Machine-learning estimates, not calculations

Compound, Symmetry, System, Functional, Result
alpha-GaN, -, Hf_Ga-Cu_i complex, ML-predicted HSE06, binding energy of the +3 complex -0.84 eV
HfSiO4, I41/amd, interstitial K beside a S atom occupying an O site, ML-HSE06, binding energy (positive if they attract) (S_O(0) + K_i(-1) → S_O–K_i(-1)) 0.75 eV
monoclinic HfO2, -, cobalt interstitial next to an oxygen interstitial, estimated HSE06, binding energy associated with Co_i(+3) + O_i(0) → Co_i–O_i(+3) 0.34 eV
monoclinic ZrO2, P21/c, Fe at a Zr site paired with a N_O substitution, ML-estimated HSE06, binding energy in the neutral charge state 1.68 eV
wurtzite ZnO, P63mc, complex of substitutional Cd on the Zn sublattice and a H_i interstitial, ML-predicted HSE06, binding energy with the Fermi level at the conduction band's bottom 0.23 eV
wurtzite AlN, P63mc, Na atom occupying an Al site next to Sr substituting for Al, ML-predicted HSE06, defect-pair binding energy for Na_Al(+1) + Sr_Al(+1) → Na_Al–Sr_Al(+2) 0.83 eV
diamond (C), -, interstitial Cr adjacent to substitutional N on the C site, estimated HSE06, reaction energy gain for N_C(0) + Cr_i(0) → N_C–Cr_i(0) 3.58 eV
bulk 2H-WSe2, -, C_Se substitution paired with a missing Se atom, ML-estimated HSE06, binding energy with the Fermi level at the valence band's top 1.08 eV
rhombohedral LaAlO3, -, Y occupying one Al site in the first coordination shell of Be at a site normally held by La, estimated HSE06, defect-pair binding energy for Be_La(-3) + Y_Al(0) → Be_La–Y_Al(-3) 0.67 eV
orthorhombic Si2N2O, -, Fe interstitial beside a vacant Si site, estimated HSE06, binding energy for v_Si(-1) + Fe_i(+1) → v_Si–Fe_i(0) 4.48 eV
hexagonal La2O3, -, F on O's site next to Li on La's site, ML-HSE06, binding energy (positive if they attract) (F_O(+1) + Li_La(0) → F_O–Li_La(+1)) 0.47 eV
germanium, -, O_Ge-F_i pair, ML-estimated HSE06, binding energy (positive if they attract) (Fermi level at the valence band's top) 1.58 eV
anatase (TiO2), -, substitutional Mg on the Ti sublattice beside Li substituting for Ti, ML-HSE06, binding energy for Li_Ti(+1) + Mg_Ti(-2) → Li_Ti–Mg_Ti(-1) 0.85 eV
zinc-blende InP, -, complex of a single Hf atom replacing In and an interstitial Co atom at nearest-neighbour separation, ML-HSE06, "complex binding energy, Hf_In(+1) + Co_i(+1) → Hf_In–Co_i(+2) -0.28 eV"
4H-SiC, -, gallium replacing a carbon atom beside a B_C substitution, ML-HSE06, defect-pair binding energy for B_C(0) + Ga_C(+2) → B_C–Ga_C(+2) 1.22 eV
theta-Al2O3, -, Te on O's site next to Te on O's site, ML-HSE06, binding energy associated with Te_O(+1) + Te_O(+2) → Te_O–Te_O(+3) 0.8 eV